Estimated by a model fitted to DFT

{"compound": "diamond-cubic Ge", "system": "Au on a lattice site paired with the Li interstitial", "method": "ML-estimated HSE06 hybrid DFT", "binding energy of the complex for Au_Ge⁻² + Liᵢ⁺¹ + e⁻ → (Au_Ge–Liᵢ)⁻² (positive means attraction) [eV]": 0.82}
{"compound": "monoclinic HfO₂", "space_group": "#14", "system": "H interstitial paired with the vanadium interstitial", "method": "ML-estimated HSE06 hybrid DFT", "binding energy of the complex for Hᵢ⁺¹ + vanadiumᵢ⁺³ → (Hᵢ–vanadiumᵢ)⁺⁴ (positive means attraction) [eV]": -0.48}
{"compound": "diamond cubic Si", "system": "Ag on a lattice site paired with C on a lattice site", "method": "ML-predicted HSE06 hybrid DFT", "binding energy of the complex for neutral pair from neutral constituents (positive means attraction) [eV]": 0.77}
{"compound": "wurtzite GaN", "space_group": "P63mc", "system": "Ti on Ga's site next to interstitial Cu", "method": "surrogate HSE06 hybrid DFT", "binding energy of the complex for Ti_Ga⁰ + Cuᵢ⁺¹ + e⁻ → (Ti_Ga–Cuᵢ)⁰ (positive means attraction) [eV]": 0.9}
{"compound": "bixbyite Y₂O₃", "system": "In replacing Y paired with a native Y interstitial", "method": "ML-HSE06 hybrid DFT", "binding energy of the complex for In_Y⁰ + Yᵢ⁺¹ → (In_Y–Yᵢ)⁺¹ (positive means attraction) [eV]": 1.5}
{"compound": "β-Si₃N₄", "system": "As replacing Si paired with P replacing N", "method": "ML-estimated HSE06 hybrid DFT", "binding energy of the complex for As_Si⁻¹ + P_N⁰ → (As_Si–P_N)⁻¹ (positive means attraction) [eV]": 1.32}
{"compound": "β-Ga₂O₃", "system": "Fe replacing Ga paired with Lu replacing Ga", "method": "ML-HSE06 hybrid DFT", "binding energy of the complex for Fe_Ga⁰ + Lu_Ga⁰ → (Fe_Ga–Lu_Ga)⁰ (positive means attraction) [eV]": 0.05}
{"compound": "theta-Al2O3", "space_group": "C2/m", "system": "Hf on Al's site next to Lu on Al's site", "method": "ML-predicted HSE06 hybrid DFT", "binding energy of the complex for Hf_Al⁺¹ + Lu_Al⁰ → (Hf_Al–Lu_Al)⁺¹ (positive means attraction) [eV]": 0.09}
{"compound": "4H-SiC", "space_group": "P63mc", "system": "Au on Si's site next to B on Si's site", "method": "surrogate HSE06 hybrid DFT", "binding energy of the complex for neutral pair from neutral constituents (positive means attraction) [eV]": 0.74}
{"compound": "α-quartz SiO2", "space_group": "P3221", "system": "F on O's site next to interstitial Si", "method": "ML-estimated HSE06 hybrid DFT", "binding energy of the complex for F_O⁰ + Siᵢ⁰ → (F_O–Siᵢ)⁰ (positive means attraction) [eV]": 3.19}
{"compound": "α-SnO", "space_group": "#129", "system": "Si replacing Sn paired with the Co interstitial", "method": "surrogate HSE06 hybrid DFT", "binding energy of the complex for neutral pair from neutral constituents (positive means attraction) [eV]": 0.28}
{"compound": "ZB InP", "system": "Sr replacing In paired with a vacant P site", "method": "ML-estimated HSE06 hybrid DFT", "binding energy of the complex for Sr_In⁻¹ + Va_P⁺³ → (Sr_In–Va_P)⁺² (positive means attraction) [eV]": 1.45}
{"compound": "hexagonal GeO₂", "system": "S replacing O paired with S replacing O", "method": "surrogate HSE06 hybrid DFT", "binding energy of the complex for S_O⁰ + S_O⁺¹ → (S_O–S_O)⁺¹ (positive means attraction) [eV]": 0.87}
{"compound": "zinc-blende ZnSe", "system": "O replacing Se paired with the O interstitial", "method": "ML-HSE06 hybrid DFT", "binding energy of the complex for E_F = E_v + E_g/2 (positive means attraction) [eV]": 0.58}
{"compound": "cuprite Cu₂O", "system": "Cl replacing O paired with the Fe interstitial", "method": "estimated HSE06 hybrid DFT", "binding energy of the complex for neutral pair from neutral constituents (positive means attraction) [eV]": 1.18}
{"compound": "tetragonal rutile SnO₂", "system": "Nb replacing Sn paired with the Cl interstitial", "method": "estimated HSE06 hybrid DFT", "binding energy of the complex for neutral pair from neutral constituents (positive means attraction) [eV]": -0.05}
{"compound": "InGaZnO4", "space_group": "P2/m", "system": "B on In's site next to Sb on Zn's site, an ordered alloy", "method": "surrogate HSE06 hybrid DFT", "binding energy of the complex for B_In⁰ + Sb_Zn⁺² → (B_In–Sb_Zn)⁺² (positive means attraction) [eV]": 0.51}
{"compound": "zircon-type HfSiO₄", "system": "Mo replacing Hf paired with Si on the Hf site", "method": "ML-predicted HSE06 hybrid DFT", "binding energy of the complex for Mo_Hf⁻² + Si_Hf⁻² → (Mo_Hf–Si_Hf)⁻⁴ (positive means attraction) [eV]": -0.58}
{"compound": "cubic GaSb", "system": "Ta replacing Ga paired with the C interstitial", "method": "surrogate HSE06 hybrid DFT", "binding energy of the complex for neutral pair from neutral constituents (positive means attraction) [eV]": 0.48}
{"compound": "Si₂N₂O", "space_group": "#36", "system": "vacant N site paired with the H interstitial", "method": "ML-HSE06 hybrid DFT", "binding energy of the complex for Va_N⁻¹ + Hᵢ⁺¹ → (Va_N–Hᵢ)⁰ (positive means attraction) [eV]": 3.48}
{"compound": "zircon (ZrSiO₄)", "system": "Ga replacing Zr paired with the K interstitial", "method": "ML-HSE06 hybrid DFT", "binding energy of the complex for p-type limit, E_F = E_v (positive means attraction) [eV]": 0.37}
{"compound": "zinc-blende GaAs", "space_group": "F-43m", "system": "F on As's site next to Sn on Ga's site", "method": "estimated HSE06 hybrid DFT", "binding energy of the complex for F_As⁻² + Sn_Ga⁺¹ → (F_As–Sn_Ga)⁻¹ (positive means attraction) [eV]": 1.49}
{"compound": "3C-GaP", "system": "Sc replacing Ga paired with Te replacing P", "method": "ML-estimated HSE06 hybrid DFT", "binding energy of the complex for neutral pair from neutral constituents (positive means attraction) [eV]": 0.07}
{"compound": "bixbyite In2O3", "space_group": "Ia-3", "system": "Be on In's site next to a vacancy of In", "method": "surrogate HSE06 hybrid DFT", "binding energy of the complex for neutral pair from neutral constituents (positive means attraction) [eV]": 1.2}
{"compound": "cubic ZnTe", "system": "O replacing Te paired with Si replacing Zn", "method": "ML-HSE06 hybrid DFT", "binding energy of the complex for neutral pair from neutral constituents (positive means attraction) [eV]": 0.81}
{"compound": "C", "space_group": "Fd-3m", "system": "S on C's site next to interstitial Li", "method": "ML-HSE06 hybrid DFT", "binding energy of the complex for S_C⁰ + Liᵢ⁺¹ → (S_C–Liᵢ)⁺¹ (positive means attraction) [eV]": 1.78}
{"compound": "rutile TiO₂", "system": "Co interstitial paired with the Ni interstitial", "method": "surrogate HSE06 hybrid DFT", "binding energy of the complex for Coᵢ⁰ + Niᵢ⁰ → (Coᵢ–Niᵢ)⁰ (positive means attraction) [eV]": 0.24}
{"compound": "wurtzite ZnO", "system": "Li replacing Zn paired with the Cr interstitial", "method": "ML-estimated HSE06 hybrid DFT", "binding energy of the complex for neutral pair from neutral constituents (positive means attraction) [eV]": 3.32}
{"compound": "zinc-blende Si₀.₅Ge₀.₅", "system": "Al replacing Si paired with the C interstitial, chemically ordered alloy", "method": "ML-HSE06 hybrid DFT", "binding energy of the complex for Al_Si⁻¹ + Cᵢ⁺¹ + h⁺ → (Al_Si–Cᵢ)⁺¹ (positive means attraction) [eV]": 0.75}
{"compound": "ordered Hf₀.₅Zr₀.₅O₂", "space_group": "#7", "system": "Ta replacing Hf paired with Ta replacing Hf, chemically ordered alloy", "method": "surrogate HSE06 hybrid DFT", "binding energy of the complex for Ta_Hf⁻³ + Ta_Hf⁻³ → (Ta_Hf–Ta_Hf)⁻⁶ (positive means attraction) [eV]": -0.67}
{"compound": "ceria (CeO₂)", "system": "P replacing O paired with a vacant O site", "method": "ML-estimated HSE06 hybrid DFT", "binding energy of the complex for P_O⁺⁶ + Va_O⁺² → (P_O–Va_O)⁺⁸ (positive means attraction) [eV]": -1}
{"compound": "cubic BAs", "space_group": "F-43m", "system": "C on As's site next to Mo on B's site", "method": "estimated HSE06 hybrid DFT", "binding energy of the complex for C_As⁻¹ + Mo_B⁺² → (C_As–Mo_B)⁺¹ (positive means attraction) [eV]": 1.68}